At the ML-r²SCAN+rVV10 level, ThAg2Cs2S4 (#12) shows a mean electron effective mass of 0.75 electron masses.
According to ML-r2SCAN meta-GGA, Zn9Au2Sr3 (#71) has a predicted band gap of 0.00 eV.
At the ML-r²SCAN+rVV10 level, SiO2–Ta2O5–BaO glass (60.1 mol% SiO2, 15.6 mol% Ta2O5, 24.3 mol% BaO) (remark: a learned potential made the glass) shows a formation energy of -3.09 eV/atom.
According to ML-r²SCAN with HSE06's shift, W21Ge22Te22Se35 glass (at.%) (remark: a learned potential made the glass; this method failed a lab check) has a predicted Tauc gap of 1.28 eV.